At the ML-r²SCAN+U shifted to the HSE06 gap level, orthorhombic MgCoTe2O8 (space group #65) shows a refractive index n (λ → ∞) of 2.0.